Estimated by a model fitted to DFT

## B2 HoRh(110) on a rhombohedral Ga2O3(10-11) substrate
ML-predicted r²SCAN+rVV10 results
remark: this method failed a lab check: work of separation
work of separation: 2.9 J/m^2

## γ-AgI(110) on a trirutile ZnSb2O6(100) substrate
ML-predicted r²SCAN+rVV10 results
work of separation: 0.4 J/m^2

## interface between Rh(001) and SrF2(111)
ML-predicted r²SCAN+rVV10 results
remark: this method failed a lab check: a work of adhesion's change between two substrates
work of separation: 0.7 J/m^2

## δ-Ni2Si(001) on a hexagonal Pr(0001) substrate
ML-predicted r²SCAN+rVV10 results
work of separation: 3.4 J/m^2

## P-31c Ti3O(10-10) on P212121 ZnO2H2(001)
ML-predicted r²SCAN+rVV10 results
remark: this method failed a lab check: work of separation
work of separation: 2.5 J/m^2

## P63/mmc Nb2GaC(0001) on Pm-3m LaZn(111)
ML-predicted r²SCAN+rVV10 results
work of separation: 3.2 J/m^2

## Fm-3m InTe(100) on F-43m GaAs(100)
ML-predicted r²SCAN+rVV10 results
remark: this method failed a lab check: work of separation
work of separation: 0.8 J/m^2

## CsCl-type YbIn(111) on a cubic Ca(111) substrate
ML-predicted r²SCAN+rVV10 results
work of separation: 1.7 J/m^2

## hexagonal Mo2GaC(10-12) on a hcp Os(10-10) substrate
ML-predicted r²SCAN+rVV10 results
work of separation: 4.3 J/m^2

## cubic HfC(100) on a tetragonal SrNb4O6(001) substrate
ML-predicted r²SCAN+rVV10 results
work of separation: 1.2 J/m^2

## monoclinic Nb6C5(11-1) on a hexagonal Re(0001) substrate
ML-predicted r²SCAN+rVV10 results
work of separation: 4.1 J/m^2

## cubic CsBr(110) on an orthorhombic Sr2SnS4(010) substrate
ML-predicted r²SCAN+rVV10 results
work of separation: 0.5 J/m^2

## tetragonal YSi2(103) on a cubic AuZn(100) substrate
ML-predicted r²SCAN+rVV10 results
work of separation: 2 J/m^2

## interface between CuPd(110) and zinc blende-structured SiC(110)
ML-predicted r²SCAN+rVV10 results
remark: this method failed its lab check
work of separation: 3.3 J/m^2

## interface between Pb(111) and LaScO3(010)
ML-predicted r²SCAN+rVV10 results
remark: this method failed a lab check: a work of adhesion's change between two substrates
work of separation: 1 J/m^2

## hexagonal TaB2(10-12) on a hexagonal Sm(0001) substrate
ML-predicted r²SCAN+rVV10 results
work of separation: 3.4 J/m^2

## interface between Ce(001) and Y-terminated YB2(11−21)
ML-predicted r²SCAN+rVV10 results
remark: this method has passed no lab check, and failed one on pairs that react
work of separation: 1.9 J/m^2

## tetragonal CaO2(001) on a CsCl-type TlCl(100) substrate
ML-predicted r²SCAN+rVV10 results
work of separation: 0.2 J/m^2

## orthorhombic Mo2C(010) on a cubic RuAl(110) substrate
ML-predicted r²SCAN+rVV10 results
work of separation: 4.4 J/m^2

## hexagonal Zr(0001) on a tetragonal Hf2Si(211) substrate
ML-predicted r²SCAN+rVV10 results
work of separation: 3.8 J/m^2

## fcc Pt(110) on a hexagonal Ti(10-10) substrate
ML-predicted r²SCAN+rVV10 results
work of separation: 6.7 J/m^2

## anti-ThCr2Si2-type Gd2BiO2(001) on a hexagonal VB2(10-12) substrate
ML-predicted r²SCAN+rVV10 results
work of separation: 2.9 J/m^2

## rhombohedral SrSn2As2(0001) on a rhombohedral Bi2Se3(0001) substrate
ML-predicted r²SCAN+rVV10 results
remark: this method failed a lab check: work of separation
work of separation: 0.4 J/m^2

## antifluorite Na2O(111) on an orthorhombic K2Se3(110) substrate
ML-predicted r²SCAN+rVV10 results
work of separation: 0.3 J/m^2